crystal, symmetry, functional, result
monolayer PdS2 on As(0001), -, ML-r²SCAN+rVV10, work of adhesion W_adh for rigid separation 0.28 J/m^2
La₂TlBi(213̄0) surface, "P6̄m2, hexagonal", ML-r²SCAN+rVV10, surface energy per unit area 0.89 J/m^2
Mg8Te3S8, P21/m, ML-r²SCAN+rVV10, G 28.9 GPa
Tm₆Zr₉In₈N₈, "P1̄, triclinic", ML-DFT (r2SCAN), plasma energy ħω_p 2.68 eV
Ti6SPt5, P2/m, ML-DFT (r2SCAN), plasma energy ħω_p 3.09 eV
SrCaFe₃F₁₅, "Cc, monoclinic", ML-r²SCAN+U, electron band mass 11.5 mₑ
Sr₂LaScO₅, "C2, monoclinic", ML-hybrid DFT (HSE06), predicted energy band gap 4.92 eV
Cs₂OsO₅, "Fmm2, orthorhombic", ML-r²SCAN+rVV10, electron band mass 4.7 mₑ